Estimates, from a fitted model

Table. ML-estimated energy gap [eV].
Hf₀.₉Zr₀.₁Tl₂Se₃ (P2₁/m, No. 11): 0.92
La₀.₉Sm₀.₁H₃ (Fm-3m, No. 225): 1.91
CoH₁₈C₄Br₄N₈O₄ (P2₁/c, No. 14): 3.42
Al₂Zn₃CdS₇: 3.54
Rb₅Bi(AsSe₃)₄: 1.48
BaSi2P2: 1.28
AsReS₄: 1.28
C₃H₁₀PI: 4.94